Machine-learning estimates, not calculations

With ML-r2SCAN, we obtain for the -1 state of interstitially diffusing Ga in orthorhombic Si2N2O a rate-limiting migration barrier of 0.77 eV.
With surrogate HSE06, we obtain for the 1NN complex of the Sn-on-Si substitution with Pd occupying one Si site in Si-I (remark: shallow levels aren't counted) a distance of the +2/+1 level below the conduction band of 1.09 eV.
With estimated HSE06, we obtain for C on O's site next to F on O's site in antiferrodistortive SrTiO3 a complex binding energy, C_O(-2) + F_O(+1) → C_O–F_O(-1) of 0.05 eV.
Calculations on the interstitial La atom with charge +3 in ZrO2 (P42/nmc) (tetragonal) with ML-predicted HSE06 yield a migration enthalpy of 2.46 eV.
Calculations on In migration by the interstitial mechanism in TiO2 (I41/amd) (anatase, charge +1) with ML-estimated r2SCAN yield an activation energy for migration of 0.9 eV.
Calculations on a complex of one Be atom in place of a host In atom and the F interstitial at nearest-neighbour separation in bixbyite In2O3 with surrogate HSE06 yield a charge-conserving binding energy for Be_In(-1) + F_i(-1) → Be_In–F_i(-2) of -0.22 eV.
Calculations on substitutional Ti on the Hf site immediately neighbouring Ta occupying one Hf site in Hf0.5Zr0.5O2 in hafnia's polar orthorhombic form, with Hf and Zr in alternate (001) planes with surrogate HSE06 yield a binding energy (positive if they attract) (Ta_Hf(+1) + Ti_Hf(+2) → Ta_Hf–Ti_Hf(+3)) of -0.07 eV.
Calculations on O at a site normally held by N with substitutional Hf on the Ga site as its nearest neighbour in wurtzite GaN (P63mc) with surrogate HSE06 yield a binding energy (positive if they attract) (Hf_Ga(+1) + O_N(+1) → Hf_Ga–O_N(+2)) of -0.52 eV.
With ML-estimated HSE06, we obtain for the first-neighbour pair formed by an interstitial H atom and Ba substituting for Ge in argutite (GeO2) a binding energy at E_F = the conduction band's bottom of 1.4 eV.
Calculations on the Ta_Zn-K_i complex in ZnTe (F-43m) with ML-HSE06 yield an association energy for Ta_Zn(+1) + K_i(+1) → Ta_Zn–K_i(+2) of -0.16 eV.
With ML-HSE06, we obtain for a Ge atom occupying a W site paired with the W vacancy in bulk 2H-WS2 a binding energy (Fermi level at the valence band's top) of 0.63 eV.
Calculations on interstitial In atoms in charge state +1 in Cu2O (cuprite) with ML-r2SCAN yield a kinetic barrier to long-range diffusion of 0.4 eV.
Calculations on S at a site normally held by N directly beside one Cl atom in an interstitial position in wurtzite AlN (P63mc) with ML-HSE06 yield an energy gain upon S_N(+1) + Cl_i(+1) → S_N–Cl_i(+2) of -0.51 eV.
With estimated HSE06, we obtain for the P_O-K_i pair in wurtzite ZnO a complex binding energy for total charge +1 of 0.3 eV.
With ML-r2SCAN, we obtain for Hf migration by the interstitial mechanism in Y3Al5O12 (Ia-3d) (garnet, charge +2) an activation energy for migration of 1.37 eV.
Calculations on the nearest-neighbour pair of the F-on-As substitution and a single I atom replacing As in zinc-blende GaAs with estimated HSE06 yield a Fermi-level-dependent binding energy at mid-gap of 0.58 eV.
With surrogate HSE06, we obtain for Na on Si's site next to Sn on Si's site in low quartz (SiO2) (remark: shallow levels aren't counted) a E(-1/-2) − E_VBM of 3.73 eV.
With surrogate HSE06, we obtain for a complex of arsenic at a selenium site and gallium at a zinc site in zinc-blende ZnSe (F-43m) an energy gain upon As_Se(-1) + Ga_Zn(+1) → As_Se–Ga_Zn(0) of 0.83 eV.
Calculations on Nb on the Mg sublattice next to the Li_Mg substitutional defect in rock-salt MgO with surrogate HSE06 (remark: shallow levels aren't counted) yield an energy of the +1/0 transition above the valence band top of 4.11 eV.
Calculations on Y on the Ga sublattice immediately neighbouring the As_O substitutional defect in β-Ga2O3 with ML-HSE06 yield a binding energy, neutral complex from neutral partners of -0.19 eV.
Calculations on one Na atom in an interstitial position directly beside Y on the Hf sublattice in polar orthorhombic HfO2 with ML-predicted HSE06 yield a binding energy evaluated at the conduction band's bottom of 0.14 eV.
With surrogate HSE06, we obtain for a complex of a Ge atom occupying a Si site and a Cr_i interstitial in zinc-blende SiC (remark: shallow levels aren't counted) a ε(+2/+1) referenced to the valence band edge of 1 eV.
Calculations on one Te atom in place of a host O atom and Sc at a site normally held by Y on neighbouring sites in cubic Y2O3 (Ia-3) with ML-HSE06 (remark: shallow levels aren't counted) yield a -1/-2 level, VBM-referenced of 5.51 eV.
Calculations on interstitial Ni next to interstitial O in germanium with ML-HSE06 yield a fixed-charge binding energy for Ni_i(0) + O_i(0) → Ni_i–O_i(0) of 0.37 eV.